Within ML-DFT-r2SCAN, AsGe<sub>4</sub>MoY<sub>4</sub> in C2/m, No. 12 is found to have a formation energy per atom of -0.92 eV/atom.